# Approximate values from a learned model for materials that may not exist (not simulated directly)

| Formula | Space group | System | Functional | Remark | Result |
|---|---|---|---|---|---|
| SiSn3 | P-3m1 | - | ML-r2SCAN | - | elastic constant (C33) 87 GPa |
| ZnPdScY | P4mm, #99 | - | ML-r2SCAN | - | daylight through a 10 nm film 43 % |
| Ta₂SnO₆ | P1̄, #2 | T = 300 K | ML-r2SCAN+U | - | median speed (heat carriers) 2.3 km/s |
| CaCr2VO6 | P21/c | - | ML-r2SCAN+U and HSE06 | - | highest polar longitudinal frequency 761 cm-1 |
| Hf(Se2O5)(SeO4) | Cc | - | ML-r2SCAN | - | elastic constant (C66) 22 GPa |
| Cd₂Mg₈Ge₃Te₁₆ | P4̄2₁m, #113 | - | ML-r2SCAN | - | universal anisotropy index 0.8 |
| Ti₄Si₂₃ | Pm3̄n, #223 | - | ML-r2SCAN | - | density 2.9 g/cm³ |
| AlAgCa₂Te₄ | P2₁/c, #14 | - | ML-r2SCAN with spin–orbit coupling | - | r2SCAN gap with the coupling 1.6 eV |
| Ti₂SiF₂ | P3̄m1, #164 | - | ML-r2SCAN+rVV10 | - | elastic constant (C11) 186 GPa |
| Mg2CoSn8 | P4/mmm | - | ML-r2SCAN | - | lowest plasmon 14 eV |
| Al9In3Si6Ni4Ge2 | P4/mmm | - | ML-r2SCAN | - | elastic constant (C13) 66 GPa |
| Be₁₃Mg₃N₁₁ | P6₃/mmc, #194 | - | ML-r2SCAN | - | interband ε2 (2 eV) 0.33 |
| PdAg₅ | P4/mmm, #123 | - | ML-r2SCAN | - | longitudinal sound speed 3.9 km/s |
| TlLiHAsO₃ | C2, #5 | - | ML-r2SCAN+rVV10 and r2SCAN | - | strongest infrared line 1621 cm-1 |
| Co₂Mn₆Sc₃Er₂O₂₁ | P2₁/m, #11 | T = 300 K | ML-r2SCAN+U | - | isochoric heat capacity 3.0 MJ/(m³ K) |
| MoMn₃ErO₂F₁₅ | P1, #1 | - | ML-r2SCAN+U | - | distance to the next conduction band of its spin 0.2 eV |
| ZnCd3F8 | Cmm2 | - | ML-r2SCAN shifted to the HSE06 gap | - | birefringence at long wavelengths 0.014 |
| Ba4Na4HfO13 | I-42d | - | ML-r2SCAN+U shifted to the HSE06 gap | - | onset of direct absorption at 1 per μm 5.1 eV |
| Rh₅NiGa₂Hf₃ | P6₃/mmc, #194 | - | ML-r2SCAN | - | least unscreened plasma energy over polarisations 2.5 eV |
| Li2TlSb | Fm-3m | - | ML-r2SCAN | - | electron density of states mass 0.9 m_e |
| AgY₂C | R3̄m, #166 | - | ML-r2SCAN | - | states at the Fermi level 0.49 per eV per atom |
| amorphous (TiO₂)₀.₈(BaO)₀.₂ | - | - | ML-r2SCAN+rVV10 | a learned potential made the glass | mean coordination of the cations 6.2 |
| CoBiAgF₆ | P4₂nm, #102 | - | ML-r2SCAN shifted to the HSE06 gap | - | birefringence at 589 nm 0.04 |
| B₂SeS₄ | I4/m, #87 | - | ML-r2SCAN+rVV10 and r2SCAN | - | hole Frohlich coupling 0.5 |
| Zr2Al2CuGeAu2 | P-6m2 | - | ML-r2SCAN | - | interband ε2 (1.5 eV) 25 |
| LaCaTlCl₆ | P3̄1c, #163 | - | ML-r2SCAN+rVV10 shifted to the HSE06 gap | - | onset of direct absorption at 1 per μm 5.6 eV |
| InAlNbNaN₄ | Pmn2₁, #31 | - | ML-HSE06 | - | estimated least direct gap 3.6 eV |
| Ir₂CoZn₆Nb₃ | P3̄m1, #164 | - | ML-r2SCAN | - | formation energy with spin-orbit coupling -0.2 eV/atom |
| ZrPd8Ga2 | C2/m | - | ML-r2SCAN | - | unscreened plasma energy of free electrons 3.7 eV |
| RbDyP2S6 | P21 | - | ML-r2SCAN | - | reflectance below the gap 0.13 |
| Ru₃Cu₇ | C2/m, #12 | - | ML-r2SCAN | - | interband ε2 (2 eV) 29 |
| KS₃Br | P4̄n2, #118 | - | ML-r2SCAN+rVV10 | - | distance to the next valence band 0.00 eV |